ML-r2SCAN+rVV10 predicts that C₁₇H₁₀N₂O₄ (P1̄) has a m_h of 7.7 m_e.
ML-HSE06 predicts that Wᵢ in PaTaAg₂W₂O₁₂ (Ima2) (remark: further charges may be stable) has a (0/+) charge transition level above the VBM of 2.97 eV.
ML-r2SCAN+rVV10 with HSE06 band edges gives cubic NbIr₃(111) deposited on rhombohedral RbYS₂(101̄4) (remark: this method failed a lab check) an n-type barrier height of 0.78 eV.
ML-HSE06 gives Vac_O in Ba₉V₄Sb₂O₂₄ (P3̄m1) (remark: further charges may be stable) a (0/+) charge transition level above the VBM of 3.22 eV.
ML-r2SCAN gives Tl2CrO4 (Pnma) an isotropic average of the lattice thermal conductivity tensor at room temperature without isotopic disorder (phonon Boltzmann equation, r2SCAN meta-GGA) of 0.48 W m⁻¹ K⁻¹.
ML-r2SCAN with HSE06 band edges predicts that a Zr₃Ir contact on diamond(001) (remark: this method failed a lab check) has an n-type barrier height of 3.97 eV.
ML-r2SCAN+U gives Ta₃Mo₃O₁₁ (Cmmm) a shear modulus μ of 87 GPa.
ML-r2SCAN predicts that YAuSn (F4̄3m) (remark: without LO-TO splitting) has a highest-frequency Γ mode without LO–TO splitting of 158 cm-1.
ML-HSE06 predicts that Zn₃CaSi₂Se₈ (R3) has a predicted E_g of 3.04 eV.
ML-r2SCAN predicts that an amorphous SiO₂/HfO₂ stack with an oxide layer whose cations are 75% europium and 25% cesium (remark: a learned potential made the glass; this method failed a lab check; the HfO2 is largely crystalline) has a V_t shift of -0.820 V.
ML-r2SCAN predicts that Sr₂LaIr₄Rh₈W₉ (P2₁/m) has a shear modulus μ of 76 GPa.
ML-r2SCAN+rVV10 gives non-crystalline Hf₀.₅₁Y₀.₃₈Al₀.₁₁O₁.₇₅₅ (remark: a learned potential made the glass) a Young's modulus (Y) of 134 GPa.
ML-r2SCAN predicts that LiZrCoGe (F-43m) has a m_h of 1.30 m_e.
ML-r2SCAN gives YMgFe₂ (P4/nmm) (remark: without LO-TO splitting) a highest-frequency Γ mode without LO–TO splitting of 287 cm-1.
ML-r2SCAN gives the (10-11) surface of KScFe(CN)6 (P-31c) (from the bulk band edges) an E_vac − E_VBM of 6.24 eV.
ML-r2SCAN+U gives LaNiRuO₆ (C2) (remark: without LO-TO splitting) a highest-frequency Γ mode without LO–TO splitting of 716 cm-1.